# Approximate values from a learned model (not first-principles results)

Compound	Symmetry	Functional	Result
CuP(11-22) surface	P-6m2, hexagonal	ML-r2SCAN+rVV10	surface energy 0.64 J/m²
Fe2TiLa	P2/m, monoclinic	ML-DFT (r2SCAN)	formation energy 0.09 eV per atom